Output of a DFT surrogate for real and hypothetical materials (not simulated directly)

* amorphous SiO$_{2}$/HfO$_{2}$ gate stack with 75% V–25% Y oxide dipole layer: ML-DFT-r2SCAN (remark: a learned potential made the glass; this method failed a lab check; the HfO2 is largely crystalline) threshold shift -0.22 V